Estimated by a model fitted to DFT

Q: What does ML-predicted r2SCAN+rVV10 give for NbRh$_{3}$ (100) grown on NbAs$_{2}$ (20-1)?
A: The work of separation is 3.54 J/m².

Task: estimate the ML-predicted r2SCAN+rVV10 result for Y$_{2}$C (0001) grown on Cu$_{2}$GeTe$_{3}$ (101).
Answer: work of separation 2.21 J/m²

Task: estimate the ML-predicted r2SCAN+rVV10 result for BeS (110) grown on GaSb (110).
Answer: work of separation 0.21 J/m²

Task: estimate the ML-predicted r2SCAN+rVV10 result for Ti$_{3}$AlC (100) grown on ScAs (100).
Answer: work of separation 2.05 J/m²

Q: What does ML-predicted r2SCAN+rVV10 give for cubic ZnS (110) grown on ZnTe (110)?
A: The work of separation is 0.2 J/m².

Q: What does ML-predicted r2SCAN+rVV10 give for Ta (110) grown on Ag$_{3}$AsS$_{4}$ (010) (remark: this method failed a lab check: work of separation)?
A: The work of separation is 3.51 J/m².

Q: What does ML-predicted r2SCAN+rVV10 give for Pm-3m MgAu(100) on Im-3m Nb(110)?
A: The work of separation is 3.2 J/m².

Q: What does ML-predicted r2SCAN+rVV10 give for P63/mmc Pt2Si3(10-10) on Fm-3m LiBr(100) (remark: this method failed a lab check: work of separation)?
A: The work of separation is 0.36 J/m².

Task: estimate the ML-predicted r2SCAN+rVV10 result for cubic CdS (100) grown on Cu$_{2}$CdGeSe$_{4}$ (001).
Answer: work of separation 1.13 J/m²

Q: What does ML-predicted r2SCAN+rVV10 give for Pnma Bi2S3(100) on F-43m YPtSb(110)?
A: The work of separation is 0.98 J/m².

Q: What does ML-predicted r2SCAN+rVV10 give for Cr$_{3}$Si (100) grown on Sb$_{2}$Te$_{3}$ (0001) (remark: this method failed a lab check: work of separation)?
A: The work of separation is 2.02 J/m².

Q: What does ML-predicted r2SCAN+rVV10 give for NbAu$_{2}$ (10-10) grown on monoclinic BiVO$_{4}$ (110) (remark: this method failed a lab check: work of separation)?
A: The work of separation is 3.09 J/m².

Task: estimate the ML-predicted r2SCAN+rVV10 result for P4/mmm FePt(001) on Pm-3m CsCl(100) (remark: this method failed a lab check: work of separation).
Answer: work of separation 0.74 J/m²

Task: estimate the ML-predicted r2SCAN+rVV10 result for BaAg$_{2}$ (011) grown on VP (10-10).
Answer: work of separation 1.27 J/m²

Q: What does ML-predicted r2SCAN+rVV10 give for a Sc (0001)/CaTiO$_{3}$ (001) stack (remark: this method failed a lab check: a work of adhesion's change between two substrates)?
A: The work of separation is 2.63 J/m².

Q: What does ML-predicted r2SCAN+rVV10 give for ScB$_{12}$ (110) grown on K$_{3}$OI (110) (remark: this method failed a lab check: work of separation)?
A: The work of separation is 1.6 J/m².